Values estimated by a neural network (not simulated directly).

compound  space group  system  theory  remark  result
Bi2I7Li(010) surface  No. 2  -  ML-r²SCAN+rVV10  -  surface energy γ 0.15 J/m2
BCoO6W  No. 150  -  ML-HSE06, on the structure from r²SCAN+rVV10  -  high-frequency dielectric constant (HSE06) 5.54
B2SO6  P21/c  -  ML-r²SCAN+rVV10  -  E_f -1.96 eV per atom
Mn2Co12SiB2P4  Pm  -  ML-r2SCAN meta-GGA  -  plasma frequency 1.81 eV
AgAu2SrZn  No. 119  -  ML-r2SCAN meta-GGA  -  E_f -0.47 eV per atom
BaSnO3(110) [Pm-3m]/SiO2(10-10) [P3221]  -  -  ML-r²SCAN+rVV10 with HSE06 band edges  -  VBO (BaSnO3 − SiO2) 1.35 eV
BaH6NaRh(110) surface  No. 216  -  ML-r2SCAN meta-GGA  -  VBM depth below vacuum 5.10 eV
CeMnRbS3  No. 63  Mg substitutional on Mn (MgMn)  ML-r²SCAN+rVV10 with HSE06 band edges  further charges may be stable  (−/0) defect level above the top of the valence band 2.25 eV
a-SnZnGaOx (Sn:Zn:Ga = 41:35:24)  -  -  ML-r²SCAN+rVV10  a learned potential made the glass  energy of formation -1.76 eV per atom
BiTaO4  Pnna  Co on Ta's site  ML-r²SCAN with HSE06 band edges  further charges may be stable  (−/0) defect level above the top of the valence band 1.02 eV
AsLiSe3(11-1) surface  No. 12  -  ML-r²SCAN+rVV10  -  VBM depth below vacuum 5.64 eV
CuUO4  P21/c  -  ML-HSE06 hybrid DFT  -  predicted electronic band gap 3.22 eV
Fe5NiPt6  Cmmm  (100) surface  ML-r2SCAN meta-GGA  -  surface energy γ 2.27 J/m2
Zn3BeSe4  I-42m  -  ML-r²SCAN, quasi-harmonic to first order  -  average linear CTE at 300 K (r2SCAN) 8.3 ppm/K
Pm-3m YAg(110) on I-42d AgGaSe2(110)  -  -  ML-r²SCAN+rVV10  this method failed a lab check  W_sep 1.94 J/m2
Mo3NiPdPt3VZn3  No. 5  -  ML-r2SCAN meta-GGA  -  E_f -0.31 eV per atom
RbLuO2(10-11) [R-3m]/CaCO3(10-14) [R-3c]  -  -  ML-r²SCAN+rVV10 with HSE06 band edges  -  VBO (RbLuO2 − CaCO3) 1.19 eV
Hf5Sn3 on AlGaAs2(001)  -  -  ML-r²SCAN with HSE06 band edges  this method failed a lab check  Schottky barrier height for electrons 0.84 eV
Ce(SbO4)F  Pnma  -  ML-r2SCAN meta-GGA  without LO-TO splitting  ω_max(Γ) 799 cm-1
H13LiOs2Sn4  No. 194  -  ML-r2SCAN meta-GGA  without LO-TO splitting  ω_max(Γ) 2187 cm-1
C6H8ClNO2  P-1  -  ML-r²SCAN+rVV10  -  effective mass (holes) 7.1 m0
Cd3N7Ti4  No. 221  -  ML-r²SCAN+rVV10  -  predicted electronic band gap 0.00 eV
Ta3W5InS  P4mm  -  ML-optB86b-vdW  -  E_f -0.14 eV per atom
GeO2(0001) surface  No. 166  -  ML-r²SCAN+rVV10  -  surface energy γ 0.14 J/m2
amorphous Zr49Hf41Ba10 oxide  -  -  ML-r2SCAN meta-GGA  a learned potential made the glass  dielectric constant κ (static) 20.1
BN(111)B [F-43m]/CsO(011) [Immm]  -  -  ML-r²SCAN+rVV10  this method failed a lab check  W_sep 0.70 J/m2
ZnxCd1−xSe (x = 0.3125)/InAs heterostructure (substrate: GaSb(001))  -  -  ML-HSE06 + SOC  this method failed a lab check  VBO (Zn0.3125Cd0.6875Se − InAs) -0.71 eV
amorphous Si92Ni8 oxynitride with 17% N  -  -  ML-r²SCAN+rVV10  a learned potential made the glass  energy of formation -2.52 eV per atom
ordered Mg0.6Zn0.4V4Se8  No. 119  -  ML-r2SCAN meta-GGA  -  E_f -0.95 eV per atom
amorphous zirconium hafnium tantalum oxide (Hf/(Zr+Hf+Ta) = 0.09, Ta/(Zr+Hf+Ta) = 0.07)  -  -  ML-r2SCAN meta-GGA  a learned potential made the glass  dielectric constant κ (static) 23.6
Ag2SiTe3(100) surface  No. 36  from the bulk band edges  ML-r²SCAN+rVV10  -  VBM depth below vacuum 4.95 eV
B15Sc9Si5Ta3(100) surface  No. 127  -  ML-r²SCAN+rVV10  -  surface energy γ 2.54 J/m2